Crystal; Space group; Theory; Electrical resistivity at 300 K [uOhm cm]
Sr3Bi3Hg8; Immm; ML-r2SCAN; 95
ZrTi3V4As8; Pm; ML-PBEsol; 98
Sc3CS2; Immm; ML-PBEsol; 18.9
Ga2BeSi3; P4mm; ML-PBEsol; 10.2
SrAu5; P6/mmm; ML-PBEsol with spin–orbit coupling; 15.4
Sc4Pt2Al; R-3m; ML-r2SCAN; 60
K2LuIrO6; P-6m2; ML-r2SCAN; 114
MnRhAs2; P21/m; ML-PBEsol; 75
PmNiIrRh; P21/m; ML-r2SCAN; 38.2
Mg6AuIn3; P21/m; ML-r2SCAN; 15.3
Y2Zn2Co2SiGe3; Pmma; ML-r2SCAN; 35.9
Ta7MnTe8Se8; C2/m; ML-r2SCAN; 169
V9SiGe2; C2/m; ML-r2SCAN; 130
AlGa6; P4/nbm; ML-r2SCAN; 17.0
ScH2; Fm-3m; ML-r2SCAN; 13.8
ZrAl2; Cmcm; ML-PBEsol; 17.9
Hf2C; Fd-3m; ML-r2SCAN; 28.3
Dy4Ga2Si8Mo9; Pca21; ML-r2SCAN; 116
Zr3P2S; P63/mmc; ML-PBEsol; 30.6
ScMg2Ge; I4/mmm; ML-r2SCAN; 17.6
Sc6CrFe5Ir; Immm; ML-PBEsol with spin–orbit coupling; 54
Nb9Ag4Mo3Pd4; Cm; ML-r2SCAN; 50
ScSi; Cmcm; ML-r2SCAN; 18.1
La2YCo2NiGe8; P4/mmm; ML-r2SCAN; 39.2
CoNi6Ga; P-6m2; ML-PBEsol; 7.5
HfMn8Al3; P3m1; ML-r2SCAN; 131
PdVSe4; P-3m1; ML-r2SCAN; 115
Re2LaIn; Fm-3m; ML-PBEsol with spin–orbit coupling; 85
BaSrMg5Al3Pt4; R-3m; ML-PBEsol; 21.0
Fe2Ni8Ge; C2/m; ML-r2SCAN; 8.8
BaCo3N2; P-3m1; ML-PBEsol; 56
Ag2Ta3Se6; P-62m; ML-r2SCAN; 151